Rough figures, taken from calculations and perturbed at random

compound  space group  case  functional  (+2/-1) charge transition level above the VBM [eV]
monoclinic HfO2  P21/c  C on O's site next to F on O's site  approximate HSE06 hybrid DFT  2.8